The following values are all machine-learning estimates of the named functional's results, rather than calculations or measurements. Some random noise has been added.

In this work, the interstitial trapping energy for the complex formed when interstitial Cu joins the C3V cluster in silicon (remark: all defects neutral) at the ML-estimated HSE06 level is 3.17 eV.
As for the vacancy-centred MgV cluster in silicon with the Ag interstitial attached, the trap binding energy (last interstitial only, all species neutral, positive if trapped) with ML-estimated HSE06 comes out at 3.2 eV.
In the ML-estimated HSE06 description of one P atom in place of a host Si atom immediately neighbouring one Au atom in place of a host Si atom in SiGe, ordered as zinc blende (the real alloy is random), the neutral-pair binding energy (positive when the pair is more stable than its separate neutral parts) is 1.19 eV.
When the O-on-Si substitution and the Sb-on-Si substitution side by side in SiGe (remark: all defects neutral) is treated with ML-estimated HSE06, the defect-defect binding energy is about 0.8 eV.
The table lists the ML-estimated HSE06 vacancy-dopant cluster binding energy (amount by which the neutral cluster lies below all its isolated neutral parts) for a dopant-vacancy complex of composition N2CV in silicon as 5.3 eV.
Evaluating the total binding energy (fully separated minus clustered, neutral charge states throughout) for a vacant site bordered by one S and one Sn in substitutional positions in germanium with ML-estimated HSE06 gives about 2.53 eV.
For Si (Fd-3m) containing Sn occupying one Si site and the Sc interstitial as nearest neighbours, the binding energy (cost of moving the two defects far apart, all species neutral) at the ML-estimated HSE06 level of theory is 0.63 eV.
What does ML-estimated HSE06 give for the neutral-interstitial binding energy of one Ag atom in an interstitial position added to a dopant-vacancy complex of composition Mg3V in Ge (Fd-3m)? 2.8 eV.
The ML-estimated HSE06 binding energy (energy released when two neutral defects form a neutral pair) for interstitial Co and Zn at a site normally held by Ge side by side in SiGe (F-43m) is about 1.8 eV.
For a defect pair in SiGe, ordered as zinc blende (the real alloy is random) with P occupying one Ge site next to C at a site normally held by Ge, the ML-estimated HSE06 association energy (energy released on pairing, with all species neutral) is 0.3 eV.
For substitutional Al on the Ge site directly beside an interstitial C atom in SiGe, ordered as zinc blende (the real alloy is random), the defect-pair binding energy (all species neutral, positive for attraction) expected from ML-estimated HSE06 is 1.6 eV.
Note that the ML-estimated HSE06 neutral binding energy (referenced to the two isolated neutral defects, positive if pairing is favoured) for the nearest-neighbour configuration of substitutional Pd on the Si site and the Zr-on-Si substitution in SiGe, ordered as zinc blende (the real alloy is random) is 0.65 eV.
For SiGe, ordered as zinc blende (the real alloy is random) containing P occupying one Ge site and the S_i defect as nearest neighbours, the ML-estimated HSE06 pair binding energy (energy of the isolated neutral defects minus that of the neutral pair) is about 0.5 eV.
According to ML-estimated HSE06, the pair dissociation energy (energy needed to split the neutral pair into isolated neutral defects) for Na at a site normally held by Ge and substitutional Ca on the Ge site in adjacent positions in the SiGe, ordered as zinc blende (the real alloy is random) lattice equals about 2.4 eV.
For a system consisting of substitutional Al immediately neighbouring substitutional Se on the Ge site in germanium (remark: all defects neutral), the ML-estimated HSE06 defect-defect binding energy is 1.94 eV.
Going by ML-estimated HSE06, the pair stabilization energy (energy saved by combining two neutral defects into a neutral complex) for the 1NN complex of interstitial F with one Ta atom in an interstitial position in SiGe, ordered as zinc blende (the real alloy is random) should be 1.33 eV.
